Estimated by a model fitted to DFT

tetragonal YSi<sub>2</sub> (001) covered by monoclinic MoO<sub>2</sub> (010) was studied in surrogate r2SCAN+rVV10, where its ideal work of separation (W<sub>sep</sub>) equals 1.91 J m-2.
Within surrogate r2SCAN+rVV10, ferroelectric orthorhombic ZrO<sub>2</sub> (110) covered by cubic CdS (110) is found to have an ideal work of separation (W<sub>sep</sub>) of 0.94 J m-2.